These calculated values have been blurred a little, so none is exact

compound, symmetry, case, functional, remark, result
diamond cubic Si, Fd-3m, N interstitial directly beside As on the Si sublattice, approximate HSE06, -, binding energy in the neutral charge state 1.39 eV
hexagonal La2O3, P-3m1, "complex of Al replacing a La atom and an extra, interstitial O atom", approximate HSE06, -, "energy lowering upon pairing, Al_La(0) + O_i(0) → Al_La–O_i(0) -0.37 eV"
α-quartz SiO2, -, single Ge atom replacing Si paired with the N-on-O substitution at nearest-neighbour distance, approximate HSE06, -, binding energy for Ge_Si(0) + N_O(0) → Ge_Si–N_O(0) -0.13 eV
4H-SiC, -, single Cl atom replacing C in the first coordination shell of substitutional Mg on the Si site, approximate HSE06, -, binding energy of the pair in charge state 0 3.08 eV
bixbyite Y2O3, -, N at a site normally held by O paired with one F atom in place of a host O atom at nearest-neighbour distance, approximate HSE06, -, stabilization energy of the pair in F_O(+1) + N_O(-1) → F_O–N_O(0) 0.41 eV
germanium, -, V_Ge-F_i complex, approximate HSE06, -, energy released by the reaction v_Ge(0) + F_i(-1) → v_Ge–F_i(-1) 1.55 eV
monoclinic ZrO2, P21/c, single F interstitial directly beside a single F atom replacing O, approximate HSE06, F_O–F_i(+2) can rearrange into a lower defect; F_O–F_i can rearrange into a lower defect; F_i(+1) can rearrange into a lower defect; F_i can rearrange into a lower defect, "complex binding energy, F_O(+1) + F_i(+1) → F_O–F_i(+2) 0.38 eV"
monoclinic HfO2, -, "extra, interstitial Cu atom beside Mg substituting for Hf", approximate HSE06, -, binding energy evaluated at the conduction band's bottom 0.31 eV
2H-MoS2, P63/mmc, vacancy on the Mo sublattice with the N_S substitutional defect as its nearest neighbour, approximate HSE06, N_S–v_Mo can rearrange into a lower defect, reaction energy gain for N_S(0) + v_Mo(0) → N_S–v_Mo(0) 0.62 eV
Si2N2O, Cmc21, vacancy of O next to a vacancy of Si, approximate HSE06, v_O–v_Si(-4) may not be converged; v_Si(-4) may not be converged; v_Si can rearrange into a lower defect, fixed-charge binding energy for v_O(0) + v_Si(-4) → v_O–v_Si(-4) 0.98 eV
wurtzite AlN, P63mc, B_Al substitution next to a vacant N site, approximate HSE06, B_Al–v_N can rearrange into a lower defect, binding energy for all-neutral constituents 0.58 eV
bulk hexagonal BN, -, Be_B-Mg_B pair, approximate HSE06, Be_B–Mg_B(-1) has rearranged away from the named sites, binding energy associated with Be_B(-1) + Mg_B(0) → Be_B–Mg_B(-1) 0.62 eV
rhombohedral LaAlO3, -, N on O's site next to a vacancy of Al, approximate HSE06, -, pair binding energy at total charge -3 -0.27 eV
zinc-blende GaAs, -, Sn substituting for Ga next to a missing Ga atom, approximate HSE06, Sn_Ga–v_Ga can rearrange into a lower defect; v_Ga can rearrange into a lower defect, binding energy (positive if they attract) (between neutral defects) 1.8 eV
wurtzite BeO, -, nearest-neighbor pair of B at a Be site and B substituting for Be, approximate HSE06, B_Be–B_Be(-6) has rearranged away from the named sites; some electrons of B_Be–B_Be(-6) may be the host's own; B_Be–B_Be(-6) may not be converged, binding energy of the -6 complex 1.52 eV
HfZrO4, Pc, "Mg on Hf's site next to Y on Zr's site, an ordered alloy", approximate HSE06, the host may rearrange around Mg_Hf–Y_Zr(0); the host may rearrange around Mg_Hf(0), neutral complex dissociation energy 1.09 eV
"hafnon, HfSiO4", -, Ti substituting for Hf beside N substituting for O, approximate HSE06, -, "complex binding energy, N_O(-1) + Ti_Hf(0) → N_O–Ti_Hf(-1) 0.52 eV"
wurtzite GaN, -, nearest-neighbour pair of interstitial Be and a single Fe atom replacing Ga, approximate HSE06, -, binding energy (positive if they attract) (Fe_Ga(0) + Be_i(+2) → Fe_Ga–Be_i(+2)) -0.48 eV
zinc-blende InP, -, vacancy on the P sublattice next to S at a site normally held by P, approximate HSE06, the host may rearrange around S_P–v_P(0), energy gain upon S_P(+1) + v_P(-1) → S_P–v_P(0) 0.69 eV
α-Al2O3, -, F_O-H_i complex, approximate HSE06, -, binding energy (positive if they attract) (between neutral defects) 4.11 eV
cuprite Cu2O, -, Cl_O-Cl_O pair, approximate HSE06, the host may rearrange around Cl_O(-1), pair binding energy at total charge -2 0.69 eV
InGaZnO4, P2/m, "interstitial F next to interstitial F, an ordered alloy", approximate HSE06, F_i can rearrange into a lower defect, charge-conserving binding energy for F_i(0) + F_i(0) → F_i–F_i(0) 2.71 eV
bulk 2H-WSe2, -, nearest-neighbor pair of the Se vacancy and Cl replacing a Se atom, approximate HSE06, -, binding energy (positive if they attract) (Fermi level at the conduction band's bottom) 0.94 eV
tetragonal SrTiO3, I4/mcm, O vacancy directly beside one Mg atom in place of a host Ti atom, approximate HSE06, "sensitive to the host's soft mode; the perfect host can distort, which the reference lacks; the host may rearrange around Mg_Ti–v_O(+2); the host may rearrange around Mg_Ti(0)", defect-pair binding energy for Mg_Ti(0) + v_O(+2) → Mg_Ti–v_O(+2) 0.11 eV